Machine-learning estimates, not calculations

surrogate HSE gives a pair made of Ga substituting for Y and Zr substituting for Y (GaY–ZrY) in cubic Y$_2$O$_3$ (space group Ia-3) (remark: shallow levels aren't counted) a (2−/1−) defect level above the top of the valence band of 5.48 eV.
surrogate HSE predicts that a pair made of As substituting for Al and an interstitial C atom ($\mathrm{As_{Al}}$–$\mathrm{C_{i}}$) in rhombohedral LaAlO$_3$ has an E$_b$ (neutral pair from neutral constituents, energy cost of separating the pair) of 1.11 eV.
ML-estimated HSE gives Cl on As's site next to Mn on Ga's site in CuAu-I ordered InGaAs2 (space group P-4m2) (an ordered alloy) (remark: shallow levels aren't counted) a (0/1+) defect level above the top of the valence band of 0.59 eV.
ML-predicted HSE predicts that a pair made of a substitutional Ge atom and a substitutional Sr atom (GeC–SrC) in diamond (C) (remark: shallow levels aren't counted) has a (0/1+) defect level above the top of the valence band of 1.09 eV.
estimated HSE predicts that Cl on O's site next to interstitial Be in bixbyite In2O3 (space group Ia-3) has an E$_b$ ($\mathrm{Cl_{O}}^{•}$ + $\mathrm{Be_{i}}^{••}$ -> ($\mathrm{Cl_{O}}$–$\mathrm{Be_{i}}$)$^{•••}$, energy cost of separating the pair) of -0.74 eV.
estimated HSE gives a pair made of a substitutional C atom and a substitutional Re atom (CGe–ReGe) in diamond-cubic Ge (space group Fd-3m) an E$_b$ ($\mathrm{C_{Ge}}^{×}$ + $\mathrm{Re_{Ge}}^{×}$ -> ($\mathrm{C_{Ge}}$–$\mathrm{Re_{Ge}}$)$^{×}$, energy cost of separating the pair) of 0.45 eV.
surrogate HSE gives Si on Ce's site next to Si on Ce's site in ceria (CeO2) (space group Fm-3m) (remark: shallow levels aren't counted) a (1+/2+) defect level below the bottom of the conduction band of 2.7 eV.
ML-HSE gives interstitial B diffusion in polar orthorhombic HfO$_2$ (space group Pca2$_1$) (q = -3) a migration barrier of 1.43 eV.
ML-predicted HSE gives a pair made of an interstitial vanadium atom and an interstitial vanadium atom in rutile SnO$_2$ (space group P4$_2$/mnm) an E$_b$ ($\mathrm{vanadium_{i}}^{••}$ + $\mathrm{vanadium_{i}}^{••}$ -> ($\mathrm{vanadium_{i}}$–$\mathrm{vanadium_{i}}$)$^{••••}$, energy cost of separating the pair) of -0.76 eV.
surrogate HSE predicts that interstitial Ge diffusion in zinc-blende BN (space group F-43m) (q = +4) has a migration barrier of 3.58 eV.
estimated HSE predicts that Sb on B's site next to interstitial K in cubic BAs (space group F-43m) has an E$_b$ (neutral pair from neutral constituents, energy cost of separating the pair) of 0.36 eV.
ML-predicted HSE gives a pair made of As substituting for O and a missing Al atom (AsO–VAl) in θ-Al$_2$O$_3$ (space group C2/m) (remark: shallow levels aren't counted) a (2+/3+) defect level above the top of the valence band of 1.19 eV.
estimated HSE predicts that Ag on Mg's site next to Se on O's site in MgO (space group Fm-3m) (remark: shallow levels aren't counted) has a (1+/2+) defect level above the top of the valence band of 0.64 eV.
ML-estimated HSE gives a pair made of a missing As atom and an interstitial H atom ($\mathrm{v_{As}}$–$\mathrm{H_{i}}$) in B3 AlAs (remark: shallow levels aren't counted) a (1−/0) defect level above the top of the valence band of 1.75 eV.
ML-HSE gives interstitial Ge diffusion in cuprite Cu$_2$O (space group Pn-3m) (q = +4) a migration barrier of 0.93 eV.
estimated r²SCAN gives interstitial Lu diffusion in zinc-blende ZnTe (space group F-43m) (q = +3) a migration barrier of 1.34 eV.